Neural-network predictions for materials that may not exist (not first-principles results).

Crystal & Functional & Remark & Hole barrier from the first layer into the second [eV] \\
\hline
Ge0.9375Sn0.0625/Si0.5Ge0.5 on Ge(001) & ML-HSE06 + spin-orbit coupling & this method failed a lab check & 0.4 \\
GaP–InxGa1−xP (x = 0.125) heterointerface on a (001) GaP substrate & ML-HSE06 + spin-orbit coupling & this method failed a lab check & -0.1 \\
In0.8125Ga0.1875As0.6875P0.3125–Al0.75Ga0.25As0.375P0.625 heterointerface on a (001) GaAs substrate & ML-HSE06 + spin-orbit coupling & this method failed a lab check & 0.7 \\
AlxGa1−xN (x = 0.0625)–In0.125Al0.375Ga0.5N heterointerface on a (0001) AlN substrate & ML-HSE06 + spin-orbit coupling & this method failed a lab check & 0.0 \\
In0.5Al0.125Ga0.375As–In0.125Al0.75Ga0.125As0.4375Sb0.5625 heterointerface on a (001) In0.3125Al0.6875As0.875Sb0.125 substrate & ML-HSE06 + spin-orbit coupling & this method failed a lab check & -0.3 \\
InxGa1−xAs (x = 0.3125)–Hg0.125Zn0.875S0.375Te0.625 heterointerface on a (001) In0.875Al0.125P substrate & ML-HSE06 + spin-orbit coupling & this method failed a lab check & 0.2 \\
In0.3125Al0.6875As/AlP on Al0.9375Ga0.0625As(001) & ML-HSE06 + spin-orbit coupling & this method failed a lab check & 0.6 \\
Si0.1875Ge0.6875Sn0.125–Si1−xGex (x = 0.46875) heterointerface on a (001) Si substrate & ML-HSE06 + spin-orbit coupling & this method failed a lab check & 0.7 \\
Si1−xGex (x = 0.15625)–Si1−xGex (x = 0.96875) heterointerface on a (110) Si0.25Ge0.75 substrate & ML-HSE06 + spin-orbit coupling & this method failed a lab check & -0.6 \\
GaAs–Al0.0625Ga0.9375As0.8125P0.1875 heterointerface on a (001) GaAs substrate & ML-HSE06 + spin-orbit coupling & this method failed a lab check & 0.1 \\
InxAl1−xAs (x = 0.5625)–In0.125Al0.875As0.9375P0.0625 heterointerface on a (110) GaAs substrate & ML-HSE06 + spin-orbit coupling & this method failed a lab check & 0.5 \\
InxGa1−xAs (x = 0.125)–AlAs heterointerface on a (001) In0.125Ga0.875P substrate & ML-HSE06 + spin-orbit coupling & this method failed a lab check & 0.7 \\